{"compound": "β-MoTe2(001)/orthorhombic Si2N2O(010) interface", "method": "ML-r²SCAN+rVV10 with HSE06 band edges", "remark": "this method failed a lab check", "electron barrier [eV]": 4.57}
{"compound": "orthorhombic PtPd2Sr", "space_group": "No. 63", "system": "one palladium and one strontium atom with their lattice sites swapped, charge: 0", "method": "ML-r2SCAN", "energy to exchange two nearby atoms [eV]": 2.85}
{"compound": "orthorhombic La5N4F", "space_group": "No. 71", "system": "neutral lanthanum monovacancy (V_La), La-rich", "method": "ML-r2SCAN", "defect formation energy [eV]": 2.23}
{"compound": "tetragonal Sn4AuLa2Ge3", "space_group": "No. 139", "method": "ML-r2SCAN", "predicted band gap [eV]": 0.00}
{"compound": "orthorhombic K2EuTeO8P", "space_group": "No. 73", "method": "ML-r2SCAN", "bulk modulus [GPa]": 61}
{"compound": "triclinic C30H22", "space_group": "No. 2", "method": "ML-r2SCAN", "shear modulus [GPa]": 4.70}
{"compound": "β-Ga1.25Al0.75O3/β-Al0.25In0.25Ga1.5O3 heterostructure grown on β-Al1.5Ga0.5O3(−201)", "method": "an ML model of a dielectric-dependent hybrid + SOC", "remark": "this method failed a lab check", "electron barrier from the first layer into the second [eV]": -0.61}
{"compound": "trigonal Pt4IrRh7", "space_group": "No. 164", "method": "ML-r2SCAN", "plasma frequency [eV]": 7.47}
{"compound": "rhombohedral Tc3Co", "space_group": "No. 160", "system": "(01-12) face", "method": "ML-r2SCAN", "surface energy [J/m²]": 2.81}
{"compound": "monolayer Sb2Te3 on Cu3Au(111)", "method": "ML-r²SCAN+rVV10", "unrelaxed work of separation [J/m²]": 1.01}
{"compound": "orthorhombic LaSr2Na2B3N6", "space_group": "No. 69", "method": "ML-HSE06", "energy of formation [eV per atom]": -1.00}
{"compound": "hexagonal AgCaAs", "space_group": "No. 194", "system": "(10-12) face, from the bulk band edges", "method": "ML-HSE06", "ionization potential [eV]": 3.38}